Estimates from a network trained on simulations (not simulated directly)

At the ML-PBEsol level, orthorhombic Ba1 Nd2 O5 Pd1 [Pnma, No. 62] shows a K0 of 123 GPa.
At the ML-r²SCAN+rVV10 level, K2CeCl8 [C2/m] shows a K0 of 14.8 GPa.
At the ML-r2SCAN level, Mg8Cu2In [Imm2] shows a K0 of 50.1 GPa.
At the ML-r2SCAN level, triclinic Al1 Ge2 Lu1 O10 Y2 [P-1, No. 2] shows a K0 of 152 GPa.
According to ML-r2SCAN, orthorhombic Au3 Ba1 Bi3 [Pmmn, No. 59] has a K0 of 57 GPa.
According to ML-r²SCAN+U, triclinic Fe1 Mo1 O7 P1 [P-1, No. 2] has a K0 of 47.9 GPa.
According to ML-r²SCAN+rVV10, Ac2GaN3 [C2/c] has a K0 of 123 GPa.
According to ML-r2SCAN, Ga5Fe3Ag2Au4 [P63/mmc] has a K0 of 112 GPa.
According to ML-PBEsol, tetragonal Mg3 Mo1 O12 S2 [I4_1/amd, No. 141] has a K0 of 82 GPa.
At the ML-r²SCAN+U level, Zn4Co2Si3TeO14 [C2/c] shows a K0 of 128 GPa.
According to ML-r2SCAN, tetragonal Ag21 Ba15 Ga3 Mg12 Sc28 [P-4m2, No. 115] has a K0 of 38.9 GPa.
According to ML-r2SCAN, rhombohedral Ag3 S3 Sc1 [R-3, No. 148] has a K0 of 64 GPa.
According to ML-r2SCAN, orthorhombic Fe1 La1 Rh1 [Pnma, No. 62] has a K0 of 94 GPa.
At the ML-r2SCAN level, monoclinic ordered Mg0.75Zn0.25Be2F6 [Cc, No. 9] shows a K0 of 31.8 GPa.
At the ML-r2SCAN level, monoclinic As10 H2 Na2 O19 Ra2 [C2, No. 5] shows a K0 of 28.2 GPa.
At the ML-r2SCAN level, Hf4Nb9Co7 [I4/mmm] shows a K0 of 168 GPa.